A fitted model's guesses.

According to ML-HSE06+SOC, the interface of Zn0.6875Hg0.3125S with ZnSe on a (110) GaAs substrate (remark: this method failed a lab check) has a conduction-band offset (ZnSe minus Hg0.3125Zn0.6875S) of 0.7 eV.
At the ML-r2SCAN meta-GGA level, Pb7Br2F12 (space group P-6, hexagonal) shows an elastic shear modulus of 20 GPa.
According to ML-HSE06 hybrid DFT, Tl3PO7 (space group Cmcm, orthorhombic) has an estimated bandgap of 0.9 eV.
According to ML-HSE06+SOC, the interface of In0.3125Ga0.6875As0.3125Sb0.6875 with AlSb0.6875As0.3125 on a (001) Al0.8125Ga0.1875Sb substrate (remark: this method failed a lab check) has a valence-band offset (In0.3125Ga0.6875As0.3125Sb0.6875 minus AlAs0.3125Sb0.6875) of 0.4 eV.
According to an ML model of a dielectric-dependent hybrid+SOC, the interface of β-Ga1.5Al0.5O3 with β-Al0.25In0.25Ga1.5O3 on a (−201) β-Al1.5In0.5O3 substrate (remark: this method failed a lab check) has a conduction-band offset (β-Al0.25In0.25Ga1.5O3 minus β-Al0.5Ga1.5O3) of -0.2 eV.
At the ML-r2SCAN+U level, Mn3Co2Al(PO4)6 (space group P1) shows an electron effective mass of 1.8 m_0.
At the ML-r2SCAN meta-GGA level, the ordered MgSe0.0625S0.9375 (211) surface (space group I-43m, cubic) shows a surface energy γ of 0.9 J m⁻².
According to ML-HSE06 hybrid DFT, ordered Sr0.5Ca0.5TaO2P (space group P2_1, monoclinic) has a high-frequency dielectric constant of 7.1.
At the ML-r2SCAN+rVV10 level, C14H15ClMo2O (space group P-1, triclinic) shows an estimated bandgap of 2.3 eV.
At the ML-HSE06 hybrid DFT level, CoTi4(PO4)6 (space group R-3) shows an estimated bandgap of 4.1 eV.
At the ML-r2SCAN+rVV10 level, Ir(111) in contact with Nb2C(01−12) (anti-CdI2 type) (remark: this method failed a lab check) shows an interface separation energy of 4.5 J m⁻².
At the ML-r2SCAN+rVV10 with HSE06 band edges level, a hexagonal Pm(0001) contact to rhombohedral ZnCO3(10-14) (remark: this method failed a lab check; 4f levels left out) shows a Schottky barrier Φn of 1.5 eV.
According to ML-r2SCAN+rVV10 with HSE06 band edges, Tl(0001) in contact with LaPO4(010) (monazite type) has a Schottky barrier Φn of 3.1 eV.
According to ML-r2SCAN+rVV10, TiLi4S4 (space group P1, triclinic) has an elastic shear modulus of 14 GPa.
At the ML-r2SCAN+rVV10 level, bilayer FeCoTe4 (remark: this method failed a lab check) shows a separation energy per unit area of 0.57 J m⁻².
At the ML-HSE06+SOC level, the interface of AlSb0.75As0.25 with In0.1875Al0.8125As0.1875Sb0.8125 on a (001) AlAs0.375Sb0.625 substrate (remark: this method failed a lab check) shows a valence-band offset (AlAs0.25Sb0.75 minus In0.1875Al0.8125As0.1875Sb0.8125) of -0.2 eV.